LaScO3 in Pnma, (001) surface | ML-r2SCAN+rVV10 | surface energy per unit area: 1.56 J m⁻²
CePt$_3$Si in P4mm, #99, (001) face | ML-r2SCAN meta-GGA | surface energy per unit area: 1.44 J m⁻²
Sr$_5$As$_4$O$_{15}$ in P-3m1, #164, (01-12) face | ML-DFT-LDA | surface energy per unit area: 0.85 J m⁻²
LaLiZr$_4$ in Cmcm, #63, (021) face | ML-r2SCAN meta-GGA | surface energy per unit area: 1.22 J m⁻²
Zr$_4$Ru$_3$Zn in Pmmm, #47, (011) face | ML-r2SCAN meta-GGA | surface energy per unit area: 2.13 J m⁻²
In4Si15B47 in I41md, (107) surface | ML-r2SCAN meta-GGA | surface energy per unit area: 1.97 J m⁻²
Ta$_5$Re$_2$Tc$_8$Al$_5$ in I4/m, #87, (110) face | ML-r2SCAN meta-GGA | surface energy per unit area: 2.96 J m⁻²
Ca$_4$PS$_2$Br in P2/m, #10, (001) face | ML-r2SCAN meta-GGA | surface energy per unit area: 0.58 J m⁻²
Ca$_3$V$_4$As$_4$ in P4/mmm, #123, (100) face | ML-r2SCAN meta-GGA | surface energy per unit area: 1.15 J m⁻²
Ga$_2$Bi$_2$TeO$_9$ in P222$_1$, #17, (012) face | ML-r2SCAN meta-GGA | surface energy per unit area: 1.01 J m⁻²
YB2C in Pbam, (111) surface | ML-r2SCAN meta-GGA | surface energy per unit area: 1.67 J m⁻²
Na2ZnHfSe4 in I-4, (121) surface | ML-r2SCAN meta-GGA | surface energy per unit area: 0.36 J m⁻²
Sc$_{10}$Ge$_3$Po$_3$ in P-62m, #189, (10-10) face | ML-r2SCAN+rVV10 | surface energy per unit area: 1.03 J m⁻²
PtInSi2 in Cmce, (010) surface | ML-r2SCAN meta-GGA | surface energy per unit area: 0.81 J m⁻²
La$_5$In$_4$ in Pnma, #62, (031) face | ML-r2SCAN+rVV10 | surface energy per unit area: 1.01 J m⁻²
KY2AuTe2 in P-3m1, (01-11) surface | ML-r2SCAN+rVV10 | surface energy per unit area: 0.55 J m⁻²
NaVO3 in P4mm, (001) surface | ML-r2SCAN+rVV10 | surface energy per unit area: 0.56 J m⁻²
Ba$_3$LaAl$_8$Th$_4$O$_{24}$ in R32, #155, (21-31) face | ML-r2SCAN+U | surface energy per unit area: 1.24 J m⁻²
ZnBeGe$_2$N$_4$ in Pc, #7, (010) face | ML-r2SCAN meta-GGA | surface energy per unit area: 1.90 J m⁻²
IrZnGa in F-43m, #216, (210) face | ML-r2SCAN meta-GGA | surface energy per unit area: 1.31 J m⁻²
LaPbS$_3$ in P2$_1$/c, #14, (012) face | ML-r2SCAN+rVV10 | surface energy per unit area: 0.54 J m⁻²
(100)-oriented AgScGeO4 surface in I-4, no. 82 | ML-r2SCAN meta-GGA | surface energy per unit area: 0.91 J m⁻²
Pd$_4$Ag$_7$Au in P1, #1, (201) face | ML-r2SCAN meta-GGA | surface energy per unit area: 1.13 J m⁻²
Nb$_2$CSe in P6$_3$/mmc, #194, (10-12) face | ML-r2SCAN meta-GGA | surface energy per unit area: 1.33 J m⁻²